Neural-network predictions for possibly hypothetical materials (not simulated directly)

Calculations on V3Ir2 (space group C2/m) with ML-DFT-r2SCAN yield a Debye temperature of 427 K.

Calculations on Ca3La2Gd4V6O21 (space group Cmc21) with ML-r²SCAN+U yield a hole mass (along c) of 9 m_e.

Calculations on Sr17Ag13Pd6Pt (space group Imma) with ML-DFT-r2SCAN yield a reflectance (650 nm) of 58 %.

Calculations on a neutral O vacancy in Zn2Co3O8 (space group P63mc) with ML-DFT-r2SCAN yield a change of the net moment by a vacancy of -0.02 μB.